# Surrogate-model predictions for materials that may not exist (not simulated directly)

La1 Rh5 Sb2 (I4/mmm, No. 139) was studied in ML-r2SCAN, where its universal elastic anisotropy index equals 0.4.

Within ML-r2SCAN, La2 Se6 Y1 Zr1 (P21/c, No. 14) is found to have an elastic constant C44 of 31 GPa.

Ni3P (101) [I-4] on a Nb3Sn (110) [Pm-3n] substrate was studied in ML-r²SCAN+rVV10, where its contact potential difference Φ(Ni3P) − Φ(Nb3Sn) equals 1.2 eV.

Within ML-r2SCAN, Ho1 P4 Zn6 (P-6m2, No. 187) is found to have a ρ × λ (worst axis) of 98 ×10⁻¹⁶ Ω m².

Within ML-r²SCAN+rVV10 shifted to the HSE06 gap, Sn3(C4O4)2(OH)2 (C2/m, No. 12) is found to have a predicted absorption threshold measured from the band-gap energy of 0.16 eV.

F7 In1 Si1 (P21, No. 4) (at 300 K) was studied in ML-r2SCAN, where its heat-capacity-weighted anharmonic phonon linewidth as a percentage of frequency equals 3.5.

Bi2 Ca1 K2 Yb1 (I4/mmm, No. 139) was studied in ML-r²SCAN+rVV10 shifted to the HSE06 gap, where its Δn (long-wavelength limit) equals 0.09.

Within ML-r²SCAN+rVV10 with HSE06 band edges, a nitrogen-on-arsenic substitution in As2 Se3 (P-1, No. 2) (in the growth that favours it most) (remark: further charges may be stable) is found to have a charge-state 0 formation energy (E_F at the VB maximum) of 2.2 eV.

Within ML-r2SCAN, MgGa2TiSe6 (R3) is found to have an electron Fröhlich coupling constant of 1.4.

Within ML-r2SCAN, Au1 Ga6 Mg6 Ni3 (P-1, No. 2) is found to have a Poisson ratio (ν) of 0.30.

SnGe2Si (I-42d) was studied in ML-r2SCAN, where its universal elastic anisotropy index equals 0.3.

Ag2 B2 S5 (Cmcm, No. 63) was studied in ML-r²SCAN+rVV10, where its c-axis hole mass m_h,c equals 1.5 m_e.

Al1 Be1 Mg1 Sb1 (Immm, No. 71) was studied in ML-r2SCAN, where its CIE L* equals 81.

Within ML-r²SCAN+rVV10, P1 Sb1 Sn1 Zn1 (I212121, No. 24) is found to have a phonon band center of 169 1/cm.

Within ML-r²SCAN+rVV10 and r²SCAN, Cd1 Cs6 Sn3 Te12 Zn2 (Cc, No. 9) is found to have a maximum longitudinal g coefficient of 56 mV m/N.

Ca4 S6 Se1 Sr1 (Cm, No. 8) was studied in ML-DD-r²SCANH with spin-orbit coupling, where its E_g^dir − E_g (DD-r2SCANH) equals 0.07 eV.